Surrogate-model predictions

* 4H-silicon carbide, complex formed by substitutional vanadium on the silicon site and interstitial silicon: surrogate HSE06 hybrid DFT (remark: shallow levels aren't counted) transition level above valence band (+3/+2) 0.24 eV
* ferroelectric orthorhombic hafnium oxide, aluminum–hafnium complex (Al(Hf)–Hf(i)): ML-estimated HSE06 hybrid DFT (remark: shallow levels aren't counted) transition level below conduction band (0/-1) 1.11 eV